Within ML-r2SCAN+rVV10 with HSE06 band edges, monoclinic NbTe2(20-1)/orthorhombic Mg2SiO4(100) (remark: this method failed a lab check) is found to have an electron barrier of 5.1 eV.
hexagonal SrPd5(0001)/tetragonal Cu2ZnGeSe4(101) was studied in ML-r2SCAN+rVV10 with HSE06 band edges (remark: this method failed a lab check), where its electron barrier equals 0.2 eV.
Within ML-r2SCAN+rVV10 with HSE06 band edges, cubic ThRh3(100)/tetragonal CuBSe2(101), coincidence cell 3 (remark: this method failed a lab check) is found to have an electron barrier of 1.6 eV.
Fm-3m ZrN(100) on P4/nmm Ba2OTe(001) was studied in ML-r2SCAN+rVV10 with HSE06 band edges (remark: this method failed a lab check), where its electron barrier equals -0.1 eV.